Surrogate-model predictions for known or invented materials

When a crystalline ScTa/a-ZrO2 stack is calculated with ML-r²SCAN (remark: a learned potential made the glass), the work of adhesion Wad for rigid separation is 4.7 J/m².

When W3Zr on amorphous SiO2 is calculated with ML-r²SCAN (remark: a learned potential made the glass), the work of adhesion Wad for rigid separation is 2.4 J/m².

We ran ML-r²SCAN on a CrPd/a-Al2O3 stack (remark: a learned potential made the glass) and found that its work of adhesion Wad for rigid separation is 1.4 J/m².

When Ba3Nb on amorphous SiO2 is calculated with ML-r²SCAN (remark: a learned potential made the glass), the work of adhesion Wad for rigid separation is 2.9 J/m².

We ran ML-r²SCAN on a crystalline Mo3ZrC4/a-HfSiO4 stack, interfacial oxygen 2 nm⁻² (remark: a learned potential made the glass) and found that its work of adhesion Wad for rigid separation is 1.9 J/m².

We ran ML-r²SCAN on a crystalline W3TiN4/a-HfSiO4 stack (remark: a learned potential made the glass) and found that its work of adhesion Wad for rigid separation is 0.9 J/m².

We ran ML-r²SCAN on largely disordered Mo3Y on amorphous Al2O3 with 4.5 O/nm² between them (remark: a learned potential made the glass) and found that its work of adhesion Wad for rigid separation is 3.1 J/m².

When a crystalline W3YN4/a-ZrO2 stack is calculated with ML-r²SCAN (remark: a learned potential made the glass), the work of adhesion Wad for rigid separation is 2.3 J/m².

When Rh3Pt on amorphous HfO2 with 4.5 O/nm² between them is calculated with ML-r²SCAN (remark: a learned potential made the glass), the work of adhesion Wad for rigid separation is 2.0 J/m².

When Ag3Lu on amorphous ZrO2 with 7 O/nm² between them is calculated with ML-r²SCAN (remark: a learned potential made the glass), the work of adhesion Wad for rigid separation is 4.4 J/m².

We ran ML-r²SCAN on a WPd/a-Al2O3 stack (remark: a learned potential made the glass) and found that its work of adhesion Wad for rigid separation is 1.2 J/m².

When an Ir3Mo/a-SiO2 stack is calculated with ML-r²SCAN (remark: a learned potential made the glass), the work of adhesion Wad for rigid separation is 0.9 J/m².

We ran ML-r²SCAN on an AlTc/a-Al2O3 stack (remark: a learned potential made the glass) and found that its work of adhesion Wad for rigid separation is 1.8 J/m².

When In3V on amorphous HfO2 with 4.5 O/nm² between them is calculated with ML-r²SCAN (remark: a learned potential made the glass), the work of adhesion Wad for rigid separation is 2.2 J/m².

We ran ML-r²SCAN on crystalline Ta3CrC4 on amorphous ZrO2 (remark: a learned potential made the glass) and found that its work of adhesion Wad for rigid separation is 2.0 J/m².

When a W3Lu/a-HfO2 stack is calculated with ML-r²SCAN (remark: a learned potential made the glass), the work of adhesion Wad for rigid separation is 3.5 J/m².

When SbSi3 on amorphous HfSiO4 is calculated with ML-r²SCAN (remark: a learned potential made the glass), the work of adhesion Wad for rigid separation is 0.8 J/m².

When a Sb3Pd/a-Al2O3 stack is calculated with ML-r²SCAN (remark: a learned potential made the glass), the work of adhesion Wad for rigid separation is 0.2 J/m².

We ran ML-r²SCAN on a ReRu/a-SiO2 stack (remark: a learned potential made the glass) and found that its work of adhesion Wad for rigid separation is 0.9 J/m².

We ran ML-r²SCAN on a crystalline Co3Ni/a-HfO2 stack, interfacial oxygen 2 nm⁻² (remark: a learned potential made the glass) and found that its work of adhesion Wad for rigid separation is 2.0 J/m².

When a Ru3Rh/a-ZrO2 stack is calculated with ML-r²SCAN (remark: a learned potential made the glass), the work of adhesion Wad for rigid separation is 2.0 J/m².

When a Cd3Zr/a-Al2O3 stack is calculated with ML-r²SCAN (remark: a learned potential made the glass), the work of adhesion Wad for rigid separation is 0.9 J/m².

We ran ML-r²SCAN on a Ta3Nb/a-HfSiO4 stack (remark: a learned potential made the glass) and found that its work of adhesion Wad for rigid separation is 2.3 J/m².

When a crystalline Mo3HfN4/a-HfSiO4 stack, interfacial oxygen 4.5 nm⁻² is calculated with ML-r²SCAN (remark: a learned potential made the glass), the work of adhesion Wad for rigid separation is 2.7 J/m².